Learned estimates of DFT results.

When TaB (111) (CrB structure) covered by Tl (0001) is calculated with ML-r²SCAN+rVV10 (remark: this method failed a lab check), the work of separation is 1.68 J/m².
We ran ML-r²SCAN+rVV10 on ZnO (10−10) (wurtzite structure) covered by Ga (010) (remark: this method failed a lab check) and found that its work of separation is 1.42 J/m².